Machine-learning estimates, not calculations

ML-estimated HSE06 gives a complex of a Hf_Ga substitution and a vacant nitrogen site in wurtzite GaN (remark: shallow levels aren't counted) a E(+2/+1) − E_VBM of 2.14 eV.